Properties predicted by machine learning for materials that may not exist.

crystal, symmetry, method, remark, result
Cs2AlTc(CN)6, Fm-3m, ML-DFT (r2SCAN), -, electronic part of the relative permittivity at the r²SCAN level 3.51
"InxAl1−xN (x = 0.25)/InxAl1−xN (x = 0.125) heterojunction, pseudomorphic on GaN(10−10)", -, ML-HSE06 + spin-orbit coupling, this method failed a lab check, valence band discontinuity ΔEv (positive if higher in the first layer) 0.16 eV
hexagonal NbN(10-12) on a BaO2(001) substrate, -, ML-r²SCAN+rVV10 with HSE06 band edges, this method failed a lab check, Schottky barrier Φn 2.40 eV
Ru(0001)/TiO2(001) (brookite structure) interface, -, ML-r²SCAN+rVV10, this method failed a lab check, work of separation 1.59 J/m²
Re(0001)/Re-terminated ReB2(0001) (rhenium diboride structure) interface, -, ML-r²SCAN+rVV10, this method failed a lab check, work of separation 5.80 J/m²
Li7GeN2, #123, "ML-r²SCAN, from the Fermi surface", -, average plasma frequency 3.77 eV
Ge0.8Y0.2O1.9/Si heterojunction, -, ML-r²SCAN with hybrid band edges, a learned potential made the glass; this method failed a lab check, "conduction band offset (CBO, the insulator relative to the semiconductor) 0.61 eV"
Al4SiC4, #2, "ML-r²SCAN, quasi-harmonic to first order", -, mean linear thermal expansion coefficient at 300 K from r2SCAN 4.7 ×10⁻⁶ K⁻¹
P63mc MgTe(11-20) on Cmc21 Mg2PN3(100), -, ML-r²SCAN+rVV10 with HSE06 band edges, -, valence band discontinuity ΔEv (positive if higher in the film) 0.35 eV
TaV4Ru5, #123, ML-DFT (r2SCAN), -, plasma energy ħω_p 4.30 eV
amorphous Co81B7Si5Y7, -, ML-DFT (r2SCAN), a learned potential made the glass; the modulus is about 15% above a fully relaxed glass's, Young's modulus 136 GPa
AgGaTeS, #9, ML-evGW0, -, predicted bandgap 1.85 eV